Machine-learning estimates, not calculations

With ML-HSE06, we obtain for a complex of fluorine at an oxygen site and a beryllium interstitial in hexagonal GeO2 a defect-pair binding energy for F_O(-1) + Be_i(+2) → F_O–Be_i(+1) of 2.9 eV. Calculations on a F interstitial beside Na in place of one Ga atom in InGaZnO4 (P2/m) (an ordered alloy) with surrogate HSE06 (remark: shallow levels aren't counted) yield a (-1/-2) level measured from the valence band maximum of 1.39 eV. Calculations on a nearest-neighbor pair of a Sr_Si substitution and a niobium atom occupying a silicon site in β-Si3N4 (P63/m) with ML-HSE06 (remark: shallow levels aren't counted) yield a thermodynamic charge transition level (-2/-3) from the valence band of 5.2 eV. Calculations on a complex of the Mn-on-Ga substitution and one Zr atom in place of a host Ga atom at nearest-neighbour separation in β-Ga2O3 with ML-estimated HSE06 (remark: shallow levels aren't counted) yield a transition level below conduction band (+2/+1) of 2.86 eV. Calculations on the first-neighbour pair formed by the Zn_In substitutional defect and the B-on-In substitution in bixbyite In2O3 (Ia-3) with estimated HSE06 yield a charge-neutral pair binding energy of 0.54 eV. Calculations on Au interstitial [0] in Si (diamond-cubic) with ML-r2SCAN yield a rate-limiting migration barrier of 0.3 eV. With ML-predicted HSE06, we obtain for the 1NN complex of Na at an interstitial site with B occupying one Hf site in monoclinic HfO2 (P21/c) a charge-neutral pair binding energy of 5.93 eV. Calculations on a complex of substitutional S on the N sublattice and Si on the N site in wurtzite GaN with estimated HSE06 yield a binding energy for all-neutral constituents of 2.16 eV. With ML-estimated HSE06, we obtain for the Sn_Al substitutional defect next to the P-on-O substitution in alpha-Al2O3 (R-3c) a binding energy (attraction positive) for P_O(+5) + Sn_Al(+1) → P_O–Sn_Al(+6) of -1.81 eV. Calculations on the 1NN complex of a single Al atom replacing Si with N on the C sublattice in 4H-SiC with ML-estimated HSE06 yield a binding energy (positive if they attract) (Al_Si(-1) + N_C(+1) → Al_Si–N_C(0)) of 0.96 eV. Calculations on the Cd_Zr-H_i pair in monoclinic ZrO2 with estimated HSE06 yield an energy released by the reaction Cd_Zr(-2) + H_i(-1) → Cd_Zr–H_i(-3) of -0.15 eV. Calculations on the Br_O-Si_O pair in hexagonal La2O3 with surrogate HSE06 yield a binding energy for Br_O(+1) + Si_O(-2) → Br_O–Si_O(-1) of 0.78 eV. Calculations on the Be_Si-Li_i complex in orthorhombic Si2N2O with surrogate HSE06 yield a charge-neutral pair binding energy of 6.39 eV. With ML-predicted HSE06, we obtain for the C_O-Te_O complex in α-quartz SiO2 (remark: shallow levels aren't counted) a 0/-1 thermodynamic level below the CBM of 2.51 eV. With ML-HSE06, we obtain for the Mg_C substitutional defect directly beside Ni at an interstitial site in C (Fd-3m) a binding energy (positive if they attract) (between neutral defects) of 4.33 eV. Calculations on Hf on interstitial sites in charge state +2 in zinc-blende GaSb with ML-estimated HSE06 yield a kinetic barrier to long-range diffusion of 1.5 eV. Calculations on Se on As's site next to interstitial Co in cubic GaAs with ML-estimated HSE06 yield a defect-pair binding energy for Se_As(+1) + Co_i(+1) + 2 e⁻ → Se_As–Co_i(0) of -0.11 eV. With ML-HSE06, we obtain for Sb at a site normally held by Sn adjacent to the O_Sn substitutional defect in rutile SnO2 (P42/mnm) (remark: shallow levels aren't counted) a +1/0 level, VBM-referenced of 2.3 eV. Calculations on a complex of Ga substituting for As and Ge at a site normally held by B at nearest-neighbour separation in zinc-blende BAs with estimated HSE06 (remark: shallow levels aren't counted) yield a location of ε(+1/0) above the valence band edge of 0.07 eV. With surrogate HSE06, we obtain for the La_Zr-O_Si complex in zircon-type ZrSiO4 an equilibrium binding energy at mid-gap of 0.73 eV. Calculations on the Ge_Al-F_i complex in rhombohedral perovskite LaAlO3 with ML-HSE06 (remark: shallow levels aren't counted) yield a CBM-referenced depth of ε(+1/0) of 4.63 eV. Calculations on a nearest-neighbor pair of a Co atom at an interstitial site and Cu at a Zn site in wurtzite ZnO with estimated HSE06 (remark: shallow levels aren't counted) yield a +1/0 ionization level above the VBM of 1.93 eV. With ML-HSE06, we obtain for the F_N-H_i pair in h-BN a stabilization energy of the pair in F_N(0) + H_i(+1) → F_N–H_i(+1) of 4.29 eV. Calculations on boron on the germanium site neighboring vanadium on the germanium site in zincblende GeSi (long-range-ordered alloy) with ML-HSE06 yield a binding energy (positive if they attract) (Fermi level at mid-gap) of 0.18 eV.